* PbHfₓTi₁₋ₓO₃ (x = 0.25)/La₀.₅Bi₀.₅Al₀.₂₅Sc₀.₇₅O₃ heterojunction, pseudomorphic on SrTiO₃(001): an ML model of a dielectric-dependent hybrid + SOC (remark: this method failed a lab check) band offset CBM(La₀.₅Bi₀.₅Al₀.₂₅Sc₀.₇₅O₃) − CBM(PbHf₀.₂₅Ti₀.₇₅O₃) 1.03 eV
* NaSbO₃/Ba₀.₅Pb₀.₅Sn₀.₂₅Ti₀.₇₅O₃ heterojunction, pseudomorphic on K₀.₅Ag₀.₅NbO₃(001): an ML model of a dielectric-dependent hybrid + SOC (remark: this method failed a lab check) band offset CBM(Ba₀.₅Pb₀.₅Sn₀.₂₅Ti₀.₇₅O₃) − CBM(NaSbO₃) 1.20 eV
* β-(AlₓGa₁₋ₓ)₂O₃ (x = 0.25)/β-AlₓIn₁₋ₓGaO₃ (x = 0.75) heterojunction, pseudomorphic on β-Sc₂O₃(010): an ML model of a dielectric-dependent hybrid + SOC (remark: this method failed a lab check) band offset CBM(β-Al₀.₇₅In₀.₂₅GaO₃) − CBM(β-Al₀.₅Ga₁.₅O₃) 0.06 eV
* KTaO₃/SrHfO₃ heterojunction, pseudomorphic on NaTa₀.₅Sb₀.₅O₃(001): an ML model of a dielectric-dependent hybrid + SOC (remark: this method failed a lab check) band offset CBM(SrHfO₃) − CBM(KTaO₃) 2.41 eV